# Estimates from a network trained on simulations for real and hypothetical materials (not calculations)

Within ML-r2SCAN+rVV10, P63/mmc Ru2B3(10-12) on P4/nmm CuMnAs(001) is found to have a ΔΦ (Ru₂B₃ relative to CuMnAs) of 0.4 eV.
Within ML-r2SCAN+rVV10, orthorhombic ZrSi(010) covered by CrB-type TaB(010) is found to have a ΔΦ (TaB relative to ZrSi) of -0.2 eV.